Estimates from a network trained on simulations (not first-principles results):

We ran ML-r²SCAN on NdBaNaSi₃O₉ (P2₁2₁2₁, orthorhombic) and found that its ΔEf is -3.18 eV/atom.